Crystal & Space group & Method & Remark & Energy advantage of parallel spin alignment over the best alternative arrangement [meV per magnetic atom] \\
\hline
Fe4AuRh3 & Im-3m & ML-DFT (r2SCAN) & - & 66 \\
Cu$_{2}$ZnGeO$_{5}$ & C2/m & ML-r2SCAN+U & - & -10 \\
Gd$_{2}$Te$_{2}$O$_{7}$ & Fd$\bar{3}$m & ML-r2SCANh & - & -2 \\
Cu$_{3}$Pd$_{13}$Se$_{2}$ & P321 & ML-DFT (r2SCAN) & - & 1 \\
hollandite-type KV$_{4}$O$_{8}$ & - & ML-DFT (r2SCAN) & - & 10 \\
As$_2$LiRh$_2$Ru$_3$Tl & P3m1, trigonal & ML-DFT (r2SCAN) & - & 0 \\
ScNi$_{15}$Sb$_{4}$ & P4/mmm & ML-DFT (r2SCAN) & - & 0 \\
NiSiBO$_{4}$ & I$\bar{4}$ & ML-r2SCAN+U & - & 0 \\
NbW2Cr & P6122 & ML-DFT (r2SCAN) & - & -5 \\
LiGdFeTe4 & P-6m2 & ML-DFT (r2SCAN) & - & -91 \\
Lu$_{4}$HfCo$_{3}$C$_{4}$ & P4$_{2}$/mmc & ML-DFT (r2SCAN) & - & -34 \\
Nd3Co3Sc2O12 & I-4m2 & ML-r2SCAN+U & 4f moments left out & -51 \\
CsEu$_{3}$Co$_{6}$Si$_{24}$Ru$_{18}$ & P4/nmm & ML-DFT (r2SCAN) & - & -4 \\
VPdIn$_{2}$ & P$\bar{3}$m1 & ML-DFT (r2SCAN) & - & -123 \\
Sm$_{2}$Fe$_{15}$Al$_{2}$P$_{3}$ & R$\bar{3}$m & ML-DFT (r2SCAN) & 4f moments left out & 36 \\
Sc$_{3}$Fe$_{5}$O$_{12}$ & Pm & ML-DFT (r2SCAN) & - & -261 \\